1. orthorhombic ordered ScAl0.5Ga0.5O3 [Pnma], at 300 K: ML-r2SCAN isotopically pure lattice thermal conductivity 6.8 W/(m K)